ML-r2SCAN + SOC predicts that Tl2Th2Se5 (Cmce) has a r2SCAN+SOC band gap of 1.26 eV.